Estimates for ideal, clean interfaces

Formula	Functional	Remark	Result
Y$_2$C(10$\bar{1}$4) (R$\bar{3}$m) deposited on VP(10$\bar{1}$0) (P6$_3$/mmc)	estimated r2SCAN+rVV10	-	interface separation energy 2.1 J m⁻²
CuAl(11$\bar{2}$) (C2/m) deposited on MgAg(100) (Pm$\bar{3}$m)	estimated r2SCAN+rVV10	-	interface separation energy 2.2 J m⁻²
Mo$_2$C(010) (Pbcn) deposited on GdVO$_4$(110) (I4$_1$/amd)	estimated r2SCAN+rVV10	this method failed a lab check: work of separation	interface separation energy 1.93 J m⁻²
Pm-3m CoAl(110) on Pmn21 Cu2ZnSiS4(010)	estimated r2SCAN+rVV10	this method failed a lab check: work of separation	interface separation energy 1.2 J m⁻²
LuS(100) (Fm$\bar{3}$m) deposited on ZrSi$_2$(010) (Cmcm)	estimated r2SCAN+rVV10	-	interface separation energy 3.43 J m⁻²
PrB$_6$(111) (Pm$\bar{3}$m) deposited on CaNb$_2$O$_4$(010) (Pbcm)	estimated r2SCAN+rVV10	this method failed a lab check: work of separation	interface separation energy 1.35 J m⁻²
Zr$_2$Ni(110) (I4/mcm) deposited on Al(111) (Fm$\bar{3}$m)	estimated r2SCAN+rVV10	-	interface separation energy 3.3 J m⁻²
R-3m GeSb2Te4(0001) on P-3m1 CaO2H2(0001)	estimated r2SCAN+rVV10	-	interface separation energy 0.22 J m⁻²
ZrB$_2$(11$\bar{2}$0) (P6/mmm) deposited on PbSb$_2$O$_6$(10$\bar{1}$2) (P$\bar{3}$1m)	estimated r2SCAN+rVV10	this method failed a lab check: work of separation	interface separation energy 3.48 J m⁻²
P63/mcm Ta5N6(0001) on Pbcn W2C(010)	estimated r2SCAN+rVV10	-	interface separation energy 3.23 J m⁻²
ScAl$_3$(100) (Pm$\bar{3}$m) deposited on CaBr$_2$(110) (Pnnm)	estimated r2SCAN+rVV10	this method failed a lab check: work of separation	interface separation energy 0.43 J m⁻²
Ti(0001) on Si3N4(10−10) (β-silicon nitride structure)	estimated r2SCAN+rVV10	this method failed its lab check	work of interfacial separation per unit area 3.96 J m⁻²
P-62m CaAgAs(0001) on R-3 CrGeTe3(0001)	estimated r2SCAN+rVV10	-	interface separation energy 0.6 J m⁻²
R3m InSe(0001) on I-42d CuInSe2(101)	estimated r2SCAN+rVV10	-	interface separation energy 0.19 J m⁻²
GaSb(110) (F$\bar{4}$3m) deposited on CuGaTe$_2$(103) (I$\bar{4}$2d)	estimated r2SCAN+rVV10	-	interface separation energy 0.7 J m⁻²
TiO(20$\bar{1}$) (C2/m) deposited on SnF$_4$(001) (I4/mmm)	estimated r2SCAN+rVV10	this method failed a lab check: work of separation	interface separation energy 1.78 J m⁻²
BaZrO$_3$(100) (Pm$\bar{3}$m) deposited on CdS(10$\bar{1}$0) (P6$_3$mc)	estimated r2SCAN+rVV10	-	interface separation energy 0.73 J m⁻²
Sn(110) (I4$_1$/amd) deposited on Ca$_2$PI(10$\bar{1}$4) (R$\bar{3}$m)	estimated r2SCAN+rVV10	this method failed a lab check: work of separation	interface separation energy 0.72 J m⁻²
ScPt(110) (Pm$\bar{3}$m) deposited on TaP(001) (I4$_1$md)	estimated r2SCAN+rVV10	-	interface separation energy 3.65 J m⁻²
BaF$_2$(111) (Fm$\bar{3}$m) deposited on BeSe(111)A (F$\bar{4}$3m)	estimated r2SCAN+rVV10	-	interface separation energy 0.68 J m⁻²
Ru(0001) (P6$_3$/mmc) deposited on TlSbTe$_2$(01$\bar{1}$2) (R$\bar{3}$m)	estimated r2SCAN+rVV10	this method failed a lab check: work of separation	interface separation energy 2.1 J m⁻²
NdGa$_2$(0001) (P6/mmm) deposited on BiI$_3$(0001) (R$\bar{3}$)	estimated r2SCAN+rVV10	this method failed a lab check: work of separation	interface separation energy 1.52 J m⁻²
PdAs$_2$(100) (Pa$\bar{3}$) deposited on TiO$_2$(112) (I4$_1$/amd)	estimated r2SCAN+rVV10	this method failed a lab check: work of separation	interface separation energy 0.51 J m⁻²
Re(0001) bonded to Si-terminated A15-structured Mo$_3$Si(110)	estimated r2SCAN+rVV10	this method has passed no lab check, and failed one on pairs that react	work of interfacial separation per unit area 4.82 J m⁻²
Nb(110) (Im$\bar{3}$m) deposited on Pd$_7$Se$_4$(110) (P2$_1$2$_1$2)	estimated r2SCAN+rVV10	-	interface separation energy 3.84 J m⁻²
Sc$_3$InN(100) (Pm$\bar{3}$m) deposited on Bi$_2$GeTe$_4$(0001) (R$\bar{3}$m)	estimated r2SCAN+rVV10	this method failed a lab check: work of separation	interface separation energy 1.93 J m⁻²
Co$_2$Al$_9$(001) (P2$_1$/c) deposited on V$_8$N(100) (P4$_2$/mnm)	estimated r2SCAN+rVV10	-	interface separation energy 4.5 J m⁻²
ScPtSb(110) (F$\bar{4}$3m) deposited on ZnGeP$_2$(110) (I$\bar{4}$2d)	estimated r2SCAN+rVV10	-	interface separation energy 1.53 J m⁻²
Zr(0001) bonded to rutile-structured IrO$_2$(100)	estimated r2SCAN+rVV10	this method has passed no lab check, and failed one on pairs that react	work of interfacial separation per unit area 6.34 J m⁻²
P4132 Mo3Al2C(100) on Fm-3m NdSb(100)	estimated r2SCAN+rVV10	-	interface separation energy 2.13 J m⁻²
ZrTe(10$\bar{1}$0) (P$\bar{6}$m2) deposited on Cd(10$\bar{1}$0) (P6$_3$/mmc)	estimated r2SCAN+rVV10	-	interface separation energy 0.63 J m⁻²
VRh$_3$(110) (Pm$\bar{3}$m) deposited on SrTa$_2$O$_6$(001) (Pnma)	estimated r2SCAN+rVV10	this method failed a lab check: work of separation	interface separation energy 1.77 J m⁻²